Zn0.8125Mg0.1875O/CdO, strained to ZnO (10−10) by ML-HSE06 + SOC (remark: this method failed a lab check) -> hole barrier from the first layer into the second -0.41 eV
GaP0.0625As0.9375/Zn0.75Cd0.25S0.375Se0.625, strained to InP (001) by ML-HSE06 + SOC (remark: this method failed a lab check) -> hole barrier from the first layer into the second 1.00 eV
In0.6875Ga0.3125As0.0625P0.75Sb0.1875/In0.125Al0.6875Ga0.1875As0.625Sb0.375, strained to InP (001) by ML-HSE06 + SOC (remark: this method failed a lab check) -> hole barrier from the first layer into the second -0.08 eV
Al0.1875In0.8125As/Al0.125Ga0.875As0.1875Sb0.8125, strained to In0.5Al0.5P (001) by ML-HSE06 + SOC (remark: this method failed a lab check) -> hole barrier from the first layer into the second -0.73 eV
InP/Al0.1875In0.8125Sb, strained to CdTe (001) by ML-HSE06 + SOC (remark: this method failed a lab check) -> hole barrier from the first layer into the second -0.48 eV
GaAs/GaP0.5625As0.4375, strained to In0.25Ga0.75P (001) by ML-HSE06 + SOC (remark: this method failed a lab check) -> hole barrier from the first layer into the second 0.35 eV
CdSe/AlSb, strained to InP (001) by ML-HSE06 + SOC (remark: this method failed a lab check) -> hole barrier from the first layer into the second -1.30 eV
InP/In0.1875Ga0.8125As0.25Sb0.75, strained to In0.625Al0.375As (001) by ML-HSE06 + SOC (remark: this method failed a lab check) -> hole barrier from the first layer into the second -1.06 eV
GaP0.125As0.875/Ga0.9375In0.0625As, strained to GaAs (001) by ML-HSE06 + SOC (remark: this method failed a lab check) -> hole barrier from the first layer into the second -0.07 eV
Cd0.6875Zn0.3125Se/Zn0.125Cd0.25Mg0.625Se, strained to InP (001) by ML-HSE06 + SOC (remark: this method failed a lab check) -> hole barrier from the first layer into the second 0.51 eV
Ga0.375In0.625P/GaAs, strained to In0.125Al0.875Sb (001) by ML-HSE06 + SOC (remark: this method failed a lab check) -> hole barrier from the first layer into the second -0.39 eV
In0.875Al0.125As/In0.5Al0.125Ga0.375As0.5P0.5 on GaAs(001) by ML-HSE06 + SOC (remark: this method failed a lab check) -> hole barrier from the first layer into the second 0.43 eV